{"compound": "FeAs2", "space_group": "Pnnm", "method": "ML-r²SCAN + spin-orbit coupling", "valence spin splitting coefficient α [eV Å]": 0.0000}
{"compound": "Na3RbSn2O6", "space_group": "C2/m", "method": "ML-r²SCAN + spin-orbit coupling", "valence spin splitting coefficient α [eV Å]": 0.0000}
{"compound": "Rb5Hf2F13", "space_group": "C2/m", "method": "ML-r²SCAN + spin-orbit coupling", "valence spin splitting coefficient α [eV Å]": 0.0000}
{"compound": "Pd2In2GeS6", "space_group": "P2_1/c", "method": "ML-r²SCAN + spin-orbit coupling", "valence spin splitting coefficient α [eV Å]": 0.0000}
{"compound": "Sr2ErNbO6", "space_group": "Pn-3", "method": "ML-r²SCAN + spin-orbit coupling", "valence spin splitting coefficient α [eV Å]": 0.0000}
{"compound": "ZrSe2O", "space_group": "P2_1/m", "method": "ML-r²SCAN + spin-orbit coupling", "valence spin splitting coefficient α [eV Å]": 0.0000}
{"compound": "Cs6Li3Pa3Se8O4", "space_group": "P2/m", "method": "ML-r²SCAN + spin-orbit coupling", "valence spin splitting coefficient α [eV Å]": 0.0000}
{"compound": "Ca7Nb8CuAg2PbF56", "space_group": "P1", "method": "ML-r²SCAN + spin-orbit coupling", "valence spin splitting coefficient α [eV Å]": 0.0610}